Approximate values: calculated results with some random noise added.

Property: ideal work of separation with unrelaxed surfaces; system: the Hf3Y/amorphous ZrO2 interface (remark: a learned potential made the glass); approximate DFT (r2SCAN) value: about 4.3 J/m^2.
Going by approximate DFT (r2SCAN), the ideal work of separation with unrelaxed surfaces for the Ta3Sb/amorphous Al2O3 interface (remark: a learned potential made the glass) should be 1.2 J/m^2.
Entry for crystalline HfTiN2 on amorphous Al2O3 (remark: a learned potential made the glass): approximate DFT (r2SCAN) ideal work of separation with unrelaxed surfaces = 1.9 J/m^2.
Approximate DFT (r2SCAN) predicts the ideal work of separation with unrelaxed surfaces for the largely disordered NbNi/amorphous ZrO2 interface, with 2 interfacial O atoms per nm² (remark: a learned potential made the glass) to be about 3.04 J/m^2.
The approximate DFT (r2SCAN) ideal work of separation with unrelaxed surfaces for the crystalline Cu/amorphous HfSiO4 interface, with 7 interfacial O atoms per nm² (remark: a learned potential made the glass) is 1.97 J/m^2.
For the crystalline HfTiN2/amorphous ZrO2 interface, with 4.5 interfacial O atoms per nm² (remark: a learned potential made the glass), we find the approximate DFT (r2SCAN) ideal work of separation with unrelaxed surfaces to be about 5.37 J/m^2.
According to approximate DFT (r2SCAN), the ideal work of separation with unrelaxed surfaces for the CoPd/amorphous Al2O3 interface (remark: a learned potential made the glass) equals about 0.76 J/m^2.
Modelling the RuSn/amorphous SiO2 interface (remark: a learned potential made the glass) with approximate DFT (r2SCAN), one finds that the ideal work of separation with unrelaxed surfaces is 0.32 J/m^2.
According to approximate r2SCAN+rVV10, the work of separation without relaxation for the 1T-TaSe2/1L PbI2 contact equals 0.03 J/m^2.
Question: For the TiN(110)/1L ZrNCl contact (remark: the sheet didn't stay whole), what is the work of separation without relaxation in approximate r2SCAN+rVV10? Answer: about 0.92 J/m^2.
[approximate DFT (r2SCAN)] The ideal work of separation with unrelaxed surfaces for the largely disordered SrTi/amorphous Al2O3 interface, with 7 interfacial O atoms per nm² (remark: a learned potential made the glass) is 2.8 J/m^2.
